formula & space group & method & predicted band-gap energy [eV] \\
\hline
Mg2P7I & P1 & ML-DD-r²SCANH with spin-orbit coupling & 2.50 \\